Estimated by a model fitted to DFT

crystal  theory  remark  result
interface between Sc(0001) and TiO2-terminated BaTiO₃(001)  surrogate r2SCAN+rVV10  this method failed a lab check: a work of adhesion's change between two substrates  ideal work of separation (W_sep) 3.17 J/m2
interface between Ce(001) and CoSi(001)  surrogate r2SCAN+rVV10  this method has passed no lab check, and failed one on pairs that react  ideal work of separation (W_sep) 3.48 J/m2
I41md TaAs(001) on I4/m Zr5Te4(110)  surrogate r2SCAN+rVV10  -  separation work 2.18 J/m2
HfH₂(112)/Re(0001)  surrogate r2SCAN+rVV10  -  separation work 3.5 J/m2
TiSe(10-10)/AgAlSe₂(110)  surrogate r2SCAN+rVV10  this method failed a lab check: work of separation  separation work 0.58 J/m2
TaS₂(0001)/BaNiO₃(10-10)  surrogate r2SCAN+rVV10  this method failed a lab check: work of separation  separation work 0.48 J/m2
HfC(100)/Te(10-10)  surrogate r2SCAN+rVV10  this method failed a lab check: work of separation  separation work 0.83 J/m2
As(0001)/Sc₂Se₃(001)  surrogate r2SCAN+rVV10  this method failed a lab check: work of separation  separation work 0.38 J/m2
Ni₃B(010)/MoSe₂(0001)  surrogate r2SCAN+rVV10  this method failed a lab check: work of separation  separation work 1.53 J/m2
Pnma CoB(001) on P63/mcm Zr5Si3(0001)  surrogate r2SCAN+rVV10  -  separation work 4.2 J/m2
Fm-3m Au(100) on P4/nmm AgLaOS(102)  surrogate r2SCAN+rVV10  this method failed a lab check: work of separation  separation work 1.25 J/m2
Nb₃Pt(111)/Cu(110)  surrogate r2SCAN+rVV10  -  separation work 4.17 J/m2
LaRh(010)/V₃B₂(110)  surrogate r2SCAN+rVV10  -  separation work 2.86 J/m2
I-42d CdSiAs2(101) on Fm-3m MnO(100)  surrogate r2SCAN+rVV10  -  separation work 0.53 J/m2
Pnma FeB(210) on Fdd2 Au2O3(110)  surrogate r2SCAN+rVV10  this method failed a lab check: work of separation  separation work 3.95 J/m2
HgIn(01-12)/BeO(11-20)  surrogate r2SCAN+rVV10  this method failed a lab check: work of separation  separation work 0.36 J/m2